Calculated results with some random noise added

Calculations on Mg atom at an interstitial site in charge state +2 in Al2O3 (θ-phase) with approximate r2SCAN yield a rate-limiting migration barrier (along [0 1 0]) of 0.73 eV.